Surrogate-model predictions for possibly hypothetical materials (not simulated directly)

Within ML-r2SCAN, In4SiTe4 in Cc is found to have a r²SCAN energy gap without spin-orbit interaction of 0.75 eV.

Within ML-r2SCAN, Au2GaAlSe2S2 in P1 is found to have a r²SCAN energy gap without spin-orbit interaction of 1.29 eV.

Within ML-r2SCAN, BiNbO5Zn in P21/c is found to have a r²SCAN energy gap without spin-orbit interaction of 3.38 eV.

AsHO3Rb2 in Pnma was studied in ML-r2SCAN, where its r²SCAN energy gap without spin-orbit interaction equals 4.84 eV.

Within ML-r2SCAN, H12N4O3Pt7Te in P21 is found to have a r²SCAN energy gap without spin-orbit interaction of 0.84 eV.

Bi2NaO9SbTe in Cmm2 was studied in ML-r2SCAN, where its r²SCAN energy gap without spin-orbit interaction equals 2.42 eV.

C3H7O8Yb in P-1 was studied in ML-r2SCAN, where its r²SCAN energy gap without spin-orbit interaction equals 1.25 eV.

Sr2Ge2Se5 in Pnma was studied in ML-r2SCAN, where its r²SCAN energy gap without spin-orbit interaction equals 1.44 eV.

Within ML-r2SCAN, Ba2RuTeO6 in Pc is found to have a r²SCAN energy gap without spin-orbit interaction of 0.73 eV.

C22H20CdN6O10 in P-1 was studied in ML-r2SCAN, where its r²SCAN energy gap without spin-orbit interaction equals 2.53 eV.

KO3ReS in P21/c was studied in ML-r2SCAN, where its r²SCAN energy gap without spin-orbit interaction equals 3.16 eV.

Within ML-r2SCAN, Ga2Te6Zn3 in C2 is found to have a r²SCAN energy gap without spin-orbit interaction of 1.29 eV.

Ba2O8Sc6Se4Sr in P2/m was studied in ML-r2SCAN, where its r²SCAN energy gap without spin-orbit interaction equals 2.06 eV.

AcInN2 in Pnma was studied in ML-r2SCAN, where its r²SCAN energy gap without spin-orbit interaction equals 0.79 eV.

F7PdTl in P21/c was studied in ML-r2SCAN, where its r²SCAN energy gap without spin-orbit interaction equals 1.61 eV.

Within ML-r2SCAN, C6H12Cl6N8O2P6 in P-1 is found to have a r²SCAN energy gap without spin-orbit interaction of 4.78 eV.